Estimated by a model fitted to DFT

ML-estimated r2SCAN+rVV10 gives a TiO(20$\bar{1}$)/ZnSe(100) stack (remark: this method failed a lab check: work of separation) a work of separation of 1.2 J/m².